formula	space group	method	surface formation energy [J/m²]
C6N4(11-1)	P21/c	ML-r2SCAN+D4	0.13
Ti2TaC2As2(10-10)	P-3m1	ML-r2SCAN meta-GGA	1.29